A fitted model's guesses for materials that may not exist (not calculations).

Calculations on P6/mmm LaCu2(0001) on Fm-3m HfO2(111) with ML-r²SCAN+rVV10 with HSE06 band edges (remark: this method failed a lab check) yield a barrier height ΦBn of 1.02 eV. Calculations on P63/mmc Ti2AlC(0001) on Pm-3m NiAl(111) with ML-r²SCAN+rVV10 (remark: this method failed a lab check) yield a W_sep of 4.31 J/m^2. Calculations on AuTa2(P2O7)2 (P-1) with ML-r²SCAN+U yield a B0 of 47.2 GPa. With ML-r²SCAN, we obtain for the (312) surface of Mg3Be12Si9B4Ru4 (I4/mcm) a workfunction of 4.32 eV. With ML-r²SCAN, we obtain for SiO2 covered by MgTi (remark: a learned potential made the glass) an unrelaxed work of separation of 1.36 J/m^2. With ML-GGA-PBEsol, we obtain for Ag2GeSi3 (Pmmn, #59) an intrinsic resistivity at 300 K of 27.8 micro-ohm cm. Calculations on Ca2YAs3Pt15 (Fmmm) with ML-r²SCAN yield an unscreened plasma frequency of 2.95 eV. Calculations on La5Pd2Ge (I4/mcm, #140) with ML-r²SCAN yield a predicted band-gap energy of 0.00 eV.